ML-r²SCAN+rVV10 with HSE06 band edges predicts that a fcc Al(110)/triclinic HfZrO₄(110) [baddeleyite (110)] stack (remark: this method failed a lab check) has a Schottky barrier height for electrons of 0.96 eV.

ML-r2SCAN gives tetragonal NdSc₂As₂ (space group I4/mmm) an E_form of -1.28 eV per atom.

ML-r²SCAN+rVV10 with HSE06 band edges gives Fm-3m NaCl(100) on Pnma PbBi2S4(001) a valence band offset E_v(NaCl) − E_v(PbBi₂S₄) of -1.96 eV.

ML-r2SCAN predicts that monoclinic Sc₃BiSe₂ (space group C2/m) has a shear modulus of 42.4 GPa.

ML-r2SCAN gives the (Ba_Ta + Ta_Ba) defect complex in orthorhombic Ba₄FeTaO₈ (space group Cmmm) (charge: 0) a total energy change on exchanging the positions of two nearby atoms of 4.90 eV.

ML-r2SCAN predicts that Th2O5 (space group Pbcn) has an optical permittivity ε_opt of 4.65.

ML-r2SCAN predicts that amorphous Fe74P18Hf8 (remark: a learned potential made the glass) has a mass density of 8.09 g/cm3.

ML-r²SCAN+rVV10 gives Cs5NaBr6 (space group C2/m) an electron band mass of 0.38 m₀.